ordered Rb0.5K1.5CoBi in R-3 was studied in ML-r2SCAN+rVV10, where its formation energy per atom including spin-orbit coupling equals -0.10 eV per atom.